Estimates, from a fitted model

For each compound: ML-estimated C11 [GPa]; ML-estimated volume per atom [Å³]; ML-estimated tensile modulus [GPa]; ML-estimated formation enthalpy per atom [eV/at.]; ML-estimated melting temperature T_m [K]
Ag1 Br7 Cd2 Cs2 | 28, 34.5, 19, -1.4, 723
Zn₀.₉₆AuS₀.₀₄ | 150, 15.78, 72, -0.23, 956
H₁.₉Tl₀.₁ | 6.5, 11.94, 7.1, 0.21, 102
In2Pb | 46, 28.1, 24, -0.02, 381
C10 Cr6 Dy6 Zr1 | 260, 13.27, 210, -0.49, 2113
O13 Si1 | 28, 14.98, 22, -0.32, 286
Gd0.78Tb0.22 | 65, 32.8, 54, -0.09, 1436
Nb₄.₆Co₈.₄ | 330, 12.96, 290, -0.18, 1715
Er1 Sn6 Ti6 | 190, 20.1, 160, -0.50, 1724
Co1 Ge2 Pt4 | 250, 14.56, 150, -0.35, 1244
LiBrO3 | 67, 13.27, 48, -0.74, 567
Er1 F4 Rb1 | 90, 16.92, 57, -4.0, 1256
Fe2 O21 P4 Se3 Sr2 | 120, 13.15, 90, -2.1, 1078
Ni0.88V0.12 | 280, 11.03, 240, -0.10, 1546
In₀.₉Ga₀.₁N | 220, 14.98, 150, -0.14, 1629
Ta0.95W0.05 | 280, 17.96, 200, -0.01, 3103
Hf2WO6 | 340, 11.59, 260, -3.1, 2366
Ca3CoTa2O9 | 250, 11.99, 200, -3.1, 2093
Sn(MoO4)2 | 100, 15.31, 70, -1.9, 1159
B2 Ni2 Si1 Y1 | 280, 12.09, 230, -0.64, 1877
CaF3K | 110, 16.75, 70, -3.7, 1409
Bi1 S1 | 78, 26.7, 45, -0.30, 959
Cr₀.₅₃V₀.₄₇ | 330, 12.67, 180, -0.05, 1979
CrCl | 51, 19.60, 38, -0.9, 955